Surrogate-model predictions

formula & theory & remark & result \\
\hline
V$_3$Si(100) on top of HfMo$_2$(100) & ML-estimated r²SCAN+rVV10 & - & interface separation energy 5.04 J m-2 \\
Na$_2$S$_5$(110) on top of BiFeO$_3$(11$\bar{2}$0) & ML-estimated r²SCAN+rVV10 & - & interface separation energy 0.66 J m-2 \\
IrP$_3$(100) on top of Cu$_3$TaS$_4$(100) & ML-estimated r²SCAN+rVV10 & - & interface separation energy 0.8 J m-2 \\
β-W(110) on top of Ti(0001) & ML-estimated r²SCAN+rVV10 & - & interface separation energy 5.63 J m-2 \\
Fm-3m NaCl(100) on Pn-3m Ag2O(110) & ML-estimated r²SCAN+rVV10 & - & interface separation energy 0.65 J m-2 \\
P63/mmc V2AlC(0001) on R-3m Ca2AsI(0001) & ML-estimated r²SCAN+rVV10 & this method failed a lab check: work of separation & interface separation energy 0.94 J m-2 \\
PdSb$_2$(100) on top of TiN(100) & ML-estimated r²SCAN+rVV10 & - & interface separation energy 1.01 J m-2 \\
NbTe$_2$(20$\bar{1}$) on top of Sc$_3$InN(111) & ML-estimated r²SCAN+rVV10 & - & interface separation energy 1.7 J m-2 \\
Pm-3m LaPd3(111) on Fm-3m Ir(111) & ML-estimated r²SCAN+rVV10 & - & interface separation energy 3.47 J m-2 \\
Fm-3m PtIn2(110) on P-43m Cu3NbSe4(110) & ML-estimated r²SCAN+rVV10 & this method failed a lab check: work of separation & interface separation energy 1.01 J m-2 \\
FeAl$_3$Si$_2$(001) on top of PdP$_2$O$_6$(010) & ML-estimated r²SCAN+rVV10 & this method failed a lab check: work of separation & interface separation energy 1.53 J m-2 \\
Fm-3m BaS(100) on F-43m YPtSb(110) & ML-estimated r²SCAN+rVV10 & - & interface separation energy 0.88 J m-2 \\
Al(001) coating on Hf-terminated SrHfO$_3$(010) & ML-estimated r²SCAN+rVV10 & this method failed a lab check: a work of adhesion's change between two substrates & work of interfacial separation per unit area 1.21 J m-2 \\
Fm-3m K2S(111) on Fm-3m KCl(110) & ML-estimated r²SCAN+rVV10 & - & interface separation energy 0.27 J m-2 \\
TiIr$_3$(111) on top of TlBiTe$_2$(0001) & ML-estimated r²SCAN+rVV10 & this method failed a lab check: work of separation & interface separation energy 0.88 J m-2 \\
Fm-3m Be2C(111) on I-42d AgGaSe2(103) & ML-estimated r²SCAN+rVV10 & - & interface separation energy 0.6 J m-2 \\
ZrRu(100) on top of Hf$_3$Ge$_2$(111) & ML-estimated r²SCAN+rVV10 & - & interface separation energy 4.89 J m-2 \\
Pnma SrHfO3(010) on I41/amd BaCu2O2(001) & ML-estimated r²SCAN+rVV10 & - & interface separation energy 2.52 J m-2 \\
Pm-3m LaMg(110) on P21/c La2Si2O7(011) & ML-estimated r²SCAN+rVV10 & this method failed a lab check: work of separation & interface separation energy 1.48 J m-2 \\
P42/mnm TiO2(100) on P-3m1 SrMg2Bi2(10-11) & ML-estimated r²SCAN+rVV10 & - & interface separation energy 0.71 J m-2 \\
LuS(100) on top of Nb$_5$Si$_3$(110) & ML-estimated r²SCAN+rVV10 & - & interface separation energy 2.13 J m-2 \\
BiInO$_3$(010) on top of Bi$_{12}$GeO$_{20}$(110) & ML-estimated r²SCAN+rVV10 & - & interface separation energy 0.75 J m-2 \\
P63mc MoN(10-11) on R-3m CuInO2(11-20) & ML-estimated r²SCAN+rVV10 & this method failed a lab check: work of separation & interface separation energy 1.87 J m-2 \\
TiSi$_2$(021) (Cmcm) on top of NbIr$_3$(110) & ML-estimated r²SCAN+rVV10 & - & interface separation energy 5.36 J m-2 \\
SiS$_2$(010) on top of Si(100) & ML-estimated r²SCAN+rVV10 & - & interface separation energy 0.27 J m-2 \\
Y$_2$BiO$_2$(103) on top of AuSn(10$\bar{1}$0) & ML-estimated r²SCAN+rVV10 & - & interface separation energy 0.88 J m-2 \\
NiGe(011) on top of Ru$_5$Si$_3$(010) & ML-estimated r²SCAN+rVV10 & - & interface separation energy 3 J m-2 \\
R-3m PdCoO2(01-12) on P42/nmc ZrO2(101) & ML-estimated r²SCAN+rVV10 & this method failed a lab check: work of separation & interface separation energy 1.84 J m-2 \\
YB$_6$(110) on top of CuInSe$_2$(110) & ML-estimated r²SCAN+rVV10 & this method failed a lab check: work of separation & interface separation energy 1.55 J m-2 \\
δ-NbN(100) on top of Pd$_4$S(001) & ML-estimated r²SCAN+rVV10 & - & interface separation energy 2.84 J m-2 \\
Pnma Cr3C2(001) on Pm-3m FeRh(110) & ML-estimated r²SCAN+rVV10 & - & interface separation energy 4.65 J m-2 \\
LiNbO$_2$(0001) on top of TlAgTe(001) & ML-estimated r²SCAN+rVV10 & - & interface separation energy 0.63 J m-2 \\